Estimates, from a fitted model

TiInPb4 (#180) has an ML-estimated a-axis length of 5.632 Å.
Assume the ML-estimated transverse sound velocity of Cl0.1H1.9 is 1.30 mm/μs.
Table 1. Selected properties of Nb4Ru3. ML-estimated bulk modulus: 200 GPa
The standard ML-estimated forbidden gap of MnGa2BaSe5 is 1.85 eV.
As discussed, the ML-estimated electrical resistivity of GaIn2 is 16.9 μΩ cm.
The ML-estimated band gap of Mg0.9Sn0.1O is on the order of 6.24 electron-volts.
The ML-estimated formation enthalpy of EuOF lies near -3.77 eV atom⁻¹.
Property summary for CsKBr2 [#63]: ML-estimated melting point, 660 K.
Input parameters for Bi4P2O11: ML-estimated band gap = 3.47 electronvolts
Students should remember that NaSbP2O6 has an ML-estimated energy gap of 3.68 electronvolts.
yeah La5Sn3 has an ML-estimated formation enthalpy per atom of -0.85 eV/atom
Regarding Sr4V3Ga9W2O31, its ML-estimated mean atomic volume is 12.8 Å³/atom.